Output of a DFT surrogate for possibly hypothetical materials

Calculations on a-SiO₂/(Mo,Rb)O_x/a-HfO₂ (Mo:Rb = 75:25 in the interlayer) with ML-r2SCAN (remark: a learned potential made the glass; this method failed a lab check; the HfO2 is largely crystalline) yield a threshold shift of -0.929 V.